Estimates, from a fitted model

ML-estimated Young's modulus [GPa]:
indium lithium sulfide In₂LiS 43.1
ZrC0.11N0.89 395
niobium carbide Nb₂C 287
Cu₂Ga₀.₂Ge₀.₈Se₃ (Imm2) 58
HfP₂S₇ 27.6
Er₂Dy₂Lu₂Si₆O₂₁ 177
MgZnVHO₅ 116
Ti0.9Mn0.1N0.97 411
zirconium tungsten carbide Zr₀.₉W₀.₁C 412
CeNiAl2 119
Ti1.17Fe1.83 196
CeLi₅ intermetallic 13.5
YSc₃ intermetallic 72
potassium thallium oxide K₅TlO₄ 40.5
tantalum niobium carbide Ta₀.₂Nb₀.₈C (Fm-3m) 482
GaGeHf 168
NRh 268
NaSr intermetallic 9.5
yttrium telluride Y₂Te₃ 55
CrKOSe 86
Sr₀.₁₃₈₆Ca₀.₀₀₁₄HN₀.₇₇ 33.0
Cs4Pb0.98Ba0.02O3 21.3
titanium vanadium carbide Ti₀.₀₃V₀.₉₇C 447
Zr10H14N5 210
Gd₀.₄₆Y₀.₅₄Ni₃ intermetallic 150
B2NbO8Ta 388
aluminum iron oxide AlFe₃O 245
manganese oxide Mn₄O 180
Ti₀.₅₅Ta₀.₄₄V₀.₀₀₈Fe₀.₀₀₂C 516
barium zirconium oxide Ba₃Zr₂O₇ 174
hafnium niobium carbide Hf₀.₁Nb₀.₉C 480
titanium hafnium nitride Ti₀.₈₃Hf₀.₁₇N 449